Output of a DFT surrogate (not simulated directly)

Task: estimate the ML-r2SCAN result for Zr2BiSe [P63/mmc].
Answer: estimated E_g 0.00 eV

Q: What does ML-r2SCAN give for LiYN [P-3m1]?
A: The estimated E_g is 0.00 eV.

Q: What does ML-r2SCAN give for NpU2Al2SbI12 [Cmc21]?
A: The estimated E_g is 0.78 eV.

Q: What does ML-r2SCAN give for PdNi₅ [Pmmn, #59]?
A: The estimated E_g is 0.00 eV.

Q: What does ML-r2SCAN give for Rh₂CsF₇ [C2/c, #15]?
A: The estimated E_g is 1.30 eV.

Task: estimate the ML-r2SCAN result for GaIrNiY [F4̄3m, #216].
Answer: estimated E_g 0.00 eV

Task: estimate the ML-r²SCAN+rVV10 result for HoLiO₂ [P2₁/c, #14] (remark: 4f levels left out).
Answer: estimated E_g 4.70 eV

Q: What does ML-r2SCAN give for InZn₂Ti₂ [I4/mmm, #139]?
A: The estimated E_g is 0.00 eV.